Surrogate-model predictions for real and hypothetical materials (not simulated directly)

Compound & Space group & Case & Theory & Remark & Result \\
\hline
Al$_2$Ba$_3$SiCS$_6$ & P-1, triclinic & - & ML-r2SCAN+rVV10 & - & formation enthalpy -1.6 eV per atom \\
Zn$_2$ScPd$_3$ intermetallic & P-3m1, trigonal & - & ML-DFT-r2SCAN & - & plasma energy ħω_p 5.4 eV \\
CsGe$_2$As$_3$O$_{12}$ & R-3, rhombohedral & - & ML-DFT-HSE06 & - & estimated bandgap 4.8 eV \\
Y$_5$Si$_3$ in contact with diamond(111) & - & - & ML-r2SCAN with HSE06 band edges & this method failed a lab check & electron barrier height 4.0 eV \\
ordered MnTe$_{0.5}$Se$_{0.5}$ & R3m, rhombohedral & - & ML-DD-r2SCANH with spin-orbit coupling & - & estimated bandgap 2.2 eV \\
Al$_{0.6875}$Ga$_{0.3125}$As$_{0.6875}$P$_{0.3125}$/In$_{0.3125}$Al$_{0.6875}$P$_{0.875}$Sb$_{0.125}$ interface, (001) orientation, at the in-plane lattice constant of GaAs & - & - & ML-HSE06 + SOC & this method failed a lab check & VBO (Al$_{0.6875}$Ga$_{0.3125}$As$_{0.6875}$P$_{0.3125}$ − In$_{0.3125}$Al$_{0.6875}$P$_{0.875}$Sb$_{0.125}$) -0.1 eV \\
LiYTi$_2$O$_6$ (lithium yttrium titanium oxide) & Pmc2$_1$, orthorhombic & - & ML-DFT-r2SCAN & - & high-frequency relative permittivity 5.1 \\
Cu3In2Se3S3 & P-1 & - & ML-r2SCAN+rVV10 & - & formation enthalpy -0.4 eV per atom \\
Sr$_3$Si$_2$ (strontium silicide) & P4$_3$2$_1$2, tetragonal & (101) surface & ML-DFT-r2SCAN & - & surface energy 0.7 J m-2 \\
AlSb & F-43m & O on Sb's site & ML-DD-RSH-CAM & further charges may be stable & trap level E$_t$ − E$_v$ (0/1+) 0.6 eV \\
amorphous SiO2/HfO2 with an oxide layer of 75% V and 25% Lu & - & - & ML-DFT-r2SCAN & a learned potential made the glass; this method failed a lab check; the HfO2 is largely crystalline & threshold-voltage change (ΔV$_{TH}$) -0.15 V \\
a-Si-Al-Ti-O (cation ratio Si:Al:Ti = 58:31:11) & - & - & ML-DFT-r2SCAN & a learned potential made the glass & E$_{form}$ -3.0 eV per atom \\
MgLiSi$_9$C$_{10}$ & Pnna, orthorhombic & - & ML-DFT-r2SCAN & - & shear modulus of elasticity 143 GPa \\
amorphous Si1O1.71N0.19 on InGaSb2 & - & - & ML-r2SCAN with hybrid band edges & a learned potential made the glass; this method failed a lab check & electron barrier height 4.4 eV \\
Ga in contact with InP(110) & - & - & ML-DFT-r2SCAN & - & interfacial energy γ 0.5 J m-2 \\
Be-doped W at 600 K & - & - & ML-DFT-r2SCAN & - & intergranular segregation free energy -1.9 eV \\